Within ML-r2SCAN with HSE06 band edges, substitutional niobium on the hafnium site in HfSnSi₂O₇ in C2 (remark: further charges may be stable) is found to have a transition level above valence band (+1/0) of 2.0 eV.
A (213̄0)-oriented surface of ScBeCF in P6₃mc (from the bulk band edges) was studied in ML-r2SCAN, where its ionization potential equals 4.1 eV.
Within ML-r2SCAN, Ni₃Al₁₃ in R3c is found to have a resistivity at 300 K of 25 μΩ cm.
Within ML-r2SCAN, Li₃LaTmAs₇ in P2₁/c (at 300 K) is found to have an isotopically pure lattice thermal conductivity of 1.8 W/(m K).
Within ML-r2SCAN+U, Mg₆Ni₃Fe₂O₁₂ in P3̄m1 (at 300 K) is found to have an isotopically pure lattice thermal conductivity of 17 W/(m K).
Within ML-r2SCAN with HSE06 band edges, a vacant silicon site in Na₂Si₃P₃ in C2/m (remark: further charges may be stable) is found to have a transition level above valence band (+1/0) of 0.3 eV.
Within ML-r2SCAN+rVV10, trigonal Ti₂O (0001) deposited on rhombohedral MoS₂ (0001) (remark: this method failed a lab check) is found to have a work of separation of 2.5 J/m².
Pd₃RhSe₈ in R3̄m was studied in ML-HSE06, where its predicted band gap equals 0.0 eV.
Within ML-r2SCAN+rVV10, amorphous C35W36H29 at 2.365 g/cm³ (remark: a learned potential made the glass) is found to have a formation energy of 0.3 eV/atom.
Cs₃TmTa₂W₂O₁₄ in C2/c was studied in ML-HSE06 (remark: 4f levels left out), where its predicted band gap equals 4.6 eV.
Within ML-PBEsol, Ti₁₆Ag₉Sb₈C₈O₃₀ in P2₁/c is found to have a resistivity at 300 K of 32 μΩ cm.
Within ML-r2SCAN+rVV10 with HSE06 band edges, Se on As's site in Sr2MgAs2 in Cmc21 (in the growth that favours it most) (remark: further charges may be stable) is found to have a formation energy with Fermi level in mid gap of 0.3 eV.
Within ML-r2SCAN, Sr2CoZn3Ge4 in P-4m2 is found to have a shear modulus of 37 GPa.
The Ga–In antisite pair in InGaCl₄ in C2/c (charge: 0) was studied in ML-r2SCAN, where its energy to exchange two nearby atoms equals 0.9 eV.
Within ML-r2SCAN+U, the (110) surface of Ba2AgReO6 in Fm-3m (from the bulk band edges) is found to have an ionization potential of 5.3 eV.
InₓGa₁₋ₓP (x = 0.375)/Al₀.₅₆₂₅Ga₀.₄₃₇₅As₀.₆₈₇₅Sb₀.₃₁₂₅ on GaAs(001) was studied in ML-HSE06 + SOC (remark: this method failed a lab check), where its electron barrier from the first layer into the second equals 0.1 eV.